Estimated by a model fitted to DFT

## Nb₂B₃(010) on a LiZnN(110) substrate
ML-r2SCAN+rVV10 results
remark: this method failed a lab check: work of separation
work of separation: 3.39 J/m²

## LaOF(100) on a Ge₃N₄(101̄0) substrate
ML-r2SCAN+rVV10 results
work of separation: 1.99 J/m²

## PtGe(101) on a Sb(0001) substrate
ML-r2SCAN+rVV10 results
work of separation: 1.13 J/m²

## Al(100) on a Bi₂TeO₅(100) substrate
ML-r2SCAN+rVV10 results
remark: this method failed a lab check: work of separation
work of separation: 0.83 J/m²

## P-6m2 LiPd(0001) on Pa-3 PdSb2(100)
ML-r2SCAN+rVV10 results
work of separation: 2.03 J/m²

## GdScO₃(110) on a hexagonal MoS₂(0001) substrate
ML-r2SCAN+rVV10 results
work of separation: 0.48 J/m²

## I4/mcm Ta2Si(101) on I-42d AgAlS2(110)
ML-r2SCAN+rVV10 results
remark: this method failed a lab check: work of separation
work of separation: 1.94 J/m²

## I4/m Zr5Te4(110) on P6/mmm NbAu2(10-10)
ML-r2SCAN+rVV10 results
work of separation: 2.16 J/m²

## MoC(101̄1) on a TbZn(111) substrate
ML-r2SCAN+rVV10 results
work of separation: 3.33 J/m²

## V₃B₂(110) on a NiAl(110) substrate
ML-r2SCAN+rVV10 results
work of separation: 5.15 J/m²

## RuAl(111) on a Pt₆Si₅(001) substrate
ML-r2SCAN+rVV10 results
work of separation: 5.84 J/m²

## Ir(111)/LaInO₃(010) interface
ML-r2SCAN+rVV10 results
remark: this method failed a lab check: a work of adhesion's change between two substrates
work of separation: 1.99 J/m²

## CrB(111) on a Pd(100) substrate
ML-r2SCAN+rVV10 results
work of separation: 4.13 J/m²

## Ti₅Si₄(100) on a PtTe₂(0001) substrate
ML-r2SCAN+rVV10 results
work of separation: 1.81 J/m²

## P-6m2 NbN(10-10) on P-4m2 InGaAs2(001) [zincblende (100)]
ML-r2SCAN+rVV10 results
remark: this method failed a lab check: work of separation
work of separation: 0.9 J/m²

## Rh(110) on a Pd₂₀Te₇(011̄2) substrate
ML-r2SCAN+rVV10 results
work of separation: 3.36 J/m²

## P42/mnm MgH2(100) on F-43m SiC(110)
ML-r2SCAN+rVV10 results
work of separation: 3.48 J/m²

## Zr₅Al₃C(0001) on a RbLuSe₂(0001) substrate
ML-r2SCAN+rVV10 results
remark: this method failed a lab check: work of separation
work of separation: 0.64 J/m²

## TiB(210) on a TiRu(100) substrate
ML-r2SCAN+rVV10 results
work of separation: 5.47 J/m²

## Cr₅B₃(101) on a HoRh(111) substrate
ML-r2SCAN+rVV10 results
work of separation: 4.32 J/m²

## Li₂S(110) on a hexagonal BN(0001) substrate
ML-r2SCAN+rVV10 results
work of separation: 0.23 J/m²

## Pm-3m MgPd(110) on Cmc21 Zn2PN3(100)
ML-r2SCAN+rVV10 results
remark: this method failed a lab check: work of separation
work of separation: 1.49 J/m²

## Ta(110) on a LaSeF(0001) substrate
ML-r2SCAN+rVV10 results
remark: this method failed a lab check: work of separation
work of separation: 1.05 J/m²

## P-31c Ti3O(0001) on P63/mmc Pt2Si3(0001)
ML-r2SCAN+rVV10 results
work of separation: 4.27 J/m²